Surrogate-model predictions

| Crystal | Functional | Remark | Result |
|---|---|---|---|
| rhombohedral PtTe(0001) on an orthorhombic AgCuS(001) substrate | surrogate r²SCAN+rVV10 | this method failed a lab check: work of separation | work of separation (WoS) 0.7 J/m2 |
| rhombohedral KLaO₂(101̄4) on a cubic RbCl(100) substrate | surrogate r²SCAN+rVV10 | - | work of separation (WoS) 0.3 J/m2 |
| L12 VRh₃(100) on a C49 ZrSi₂(010) substrate | surrogate r²SCAN+rVV10 | - | work of separation (WoS) 5.9 J/m2 |
| Ir(111) coating on CrB-type TaB(111) | surrogate r²SCAN+rVV10 | this method has passed no lab check, and failed one on pairs that react | interfacial cleavage energy 5.2 J/m2 |
| cubic Co₂MnGa(100) on an anosovite-type Ta₃N₅(001) substrate | surrogate r²SCAN+rVV10 | this method failed a lab check: work of separation | work of separation (WoS) 2.8 J/m2 |
| Sc(0001) coating on Al-terminated 211 MAX-type Ti₂AlC(0001) | surrogate r²SCAN+rVV10 | this method has passed no lab check, and failed one on pairs that react | interfacial cleavage energy 3 J/m2 |
| cubic MgPd(110) on a rhombohedral RbYS₂(101̄4) substrate | surrogate r²SCAN+rVV10 | this method failed a lab check: work of separation | work of separation (WoS) 0.8 J/m2 |
| cubic PbTiO₃(100) on a trigonal MgBr₂(0001) substrate | surrogate r²SCAN+rVV10 | - | work of separation (WoS) 0.3 J/m2 |
| hexagonal Ti₂GaC(0001) on an orthorhombic YAlO₃(110) substrate | surrogate r²SCAN+rVV10 | this method failed a lab check: work of separation | work of separation (WoS) 2.5 J/m2 |
| Sn(100) on Sr-ended SrZrO3(101) (orthorhombic perovskite structure) | surrogate r²SCAN+rVV10 | this method failed a lab check: a work of adhesion's change between two substrates | interfacial cleavage energy 0.8 J/m2 |
| hexagonal WN(101̄2) on a cubic Ir(110) substrate | surrogate r²SCAN+rVV10 | - | work of separation (WoS) 5.7 J/m2 |
| P-3m1 Ta2C(0001) on Cmcm CaTi2O4(001) | surrogate r²SCAN+rVV10 | - | work of separation (WoS) 2.6 J/m2 |